Machine-learning estimates, not calculations

## β-Mn-type Mo₃Al₂C(100) on a cubic RbBr(100) substrate
surrogate r2SCAN+rVV10 results
remark: this method failed a lab check: work of separation
work of separation: 0.75 J/m²

## tetragonal W₂B(001) on a tetragonal InGaP₂(001) [zincblende (100)] substrate
surrogate r2SCAN+rVV10 results
remark: this method failed a lab check: work of separation
work of separation: 3.68 J/m²